Approximate values from a learned model for real and hypothetical materials

Crystal; Functional; Remark; Result
amorphous 70.6ZrO₂–17.6Ta₂O₅–11.8TiO₂ (mol%); ML-r2SCAN+rVV10; a learned potential made the glass; density 6.22 g/cm³
YIr₂/AlP(001) metal-semiconductor junction; ML-r2SCAN with HSE06 band edges; this method failed a lab check; electron barrier 0.48 eV